# Predictions of a model fitted to DFT for real and hypothetical materials (not first-principles results)

With ML-r²SCAN, we obtain for BaTi/amorphous ZrO$_{2}$ (remark: a learned potential made the glass; this method failed a lab check) an effective work function of 3.55 eV.

Calculations on C$_{6}$H$_{9}$N$_{3}$S$_{3}$ (space group P6$_{3}$/m, hexagonal) with ML-r2SCAN+rVV10 yield an electron band mass of 2.8 m_e.

With an ML model of a dielectric-dependent hybrid with spin–orbit coupling, we obtain for the YInO$_{3}$–Y$_{0.5}$La$_{0.5}$LuO$_{3}$ heterointerface, pseudomorphic on CaSnO$_{3}$(001) (remark: this method failed a lab check) a ΔE$_{c}$ (La$_{0.5}$Y$_{0.5}$LuO$_{3}$ relative to YInO$_{3}$) of 1.96 eV.

With ML-r²SCAN, we obtain for TaSi2 on diamond(110) a specific interfacial energy of 4.23 J/m².

With ML-r²SCAN, we obtain for FeLi$_{2}$Si(213) surface (space group I4/mmm, tetragonal) an E$_{surf}$ of 0.84 J/m².

With ML-r²SCAN, we obtain for the (010) surface of GdNiZn2 (space group Cmcm) a work function of 2.83 eV.

With ML-r²SCAN, we obtain for ZrScY$_{14}$ (space group P4/mmm, tetragonal) a Drude plasma energy ħΩ_p of 1.91 eV.

With ML-r2SCAN+rVV10, we obtain for C$_{8}$H$_{7}$NiFO$_{6}$ (space group P-1, triclinic) an electron band mass of 7.3 m_e.

Calculations on a stack with a mixed oxide of cesium (75%) and yttrium (25%) between amorphous SiO$_{2}$ and amorphous HfO$_{2}$ with ML-r²SCAN (remark: a learned potential made the glass; this method failed a lab check; the HfO2 is largely crystalline) yield a threshold voltage shift ΔV$_{th}$ of -1.790 V.

With ML-HSE, we obtain for YIrF6 (space group P-1) an ion-clamped dielectric constant of 2.32.

With ML-r²SCAN, we obtain for MgCu$_{2}$ on a F-terminated diamond(111) substrate a specific interfacial energy of -4.70 J/m².

Calculations on the zirconium–titanium anti-site defect pair in GaTiZr$_{2}$ (space group P4/mmm, tetragonal) (charge: 0) with ML-r²SCAN yield a total energy change on exchanging the positions of two nearby atoms of 0.25 eV.

Calculations on NbRe/amorphous ZrO$_{2}$ with ML-r²SCAN (remark: a learned potential made the glass) yield a W$_{sep}$ (unrelaxed) of 3.31 J/m².

With ML-r2SCAN+rVV10, we obtain for amorphous lanthanum hafnium barium oxynitride (Hf/(La+Hf+Ba) = 0.26, Ba/(La+Hf+Ba) = 0.25, N/(N+O) = 0.5) (remark: a learned potential made the glass) a formation energy of -2.42 eV per atom.

With ML-r2SCAN and r2SCAN+rVV10, we obtain for Ga4Se3 (space group Pnnm) a static dielectric constant κ of 24.0.

Calculations on Ni vacancy hopping in nickel(II) chromite (NiCr$_{2}$O$_{4}$) (space group I4$_{1}$md, tetragonal) (ion charge: 2, path: the easiest) with ML-r2SCAN+U on a learned potential's paths yield an E$_{mig}$ of 0.89 eV.

With an ML model of the study of adsorption in HSE06 (starting from r2SCAN+rVV10's structures), we obtain for the (100) surface of CN (space group Fm-3m) a hybrid-DFT (HSE06) adsorption energy for *O of 2.54 eV.

Calculations on GeW2O7 (space group P21) with ML-r2SCAN+U+rVV10 yield a formation energy from the elements of -2.01 eV per atom.

Calculations on NiZr$_{2}$La (space group P4mm, tetragonal) with ML-r²SCAN yield a Drude plasma energy ħΩ_p of 3.69 eV.

With ML-r²SCAN, we obtain for TaYNaKO$_{5}$ (space group P4/nmm, tetragonal) an ion-clamped dielectric constant of 3.18.

Calculations on the (110) surface of Cs3MnO (space group Pm-3m) with ML-r²SCAN yield an E$_{surf}$ of 0.11 J/m².

With ML-HSE06 with spin–orbit coupling, we obtain for the Mg$_{0.5}$Zn$_{0.5}$Se–Ge heterointerface, pseudomorphic on In$_{0.75}$Ga$_{0.25}$As$_{0.0625}$P$_{0.9375}$(001) (remark: this method failed a lab check) a ΔE$_{v}$ (Zn$_{0.5}$Mg$_{0.5}$Se relative to Ge) of -1.93 eV.

Calculations on the amorphous La$_{0.7}$Ti$_{0.3}$O$_{1.41}$N$_{0.16}$/GaN insulator-semiconductor interface with ML-r2SCAN with hybrid band edges (remark: a learned potential made the glass; this method failed a lab check) yield a conduction-band offset ΔE$_{c}$ (barrier for electrons) of 1.53 eV.

Calculations on a-Ti$_{0.73}$Sr$_{0.19}$Si$_{0.08}$O$_{1.81}$ with ML-r2SCAN with HSE06's shift (remark: a learned potential made the glass; this method failed a lab check) yield an estimated Tauc gap energy E$_{T}$ of 4.23 eV.